ScBiSe₃ in #2
functional: ML-r2SCAN
strongest infrared line's intensity: 529 km/mol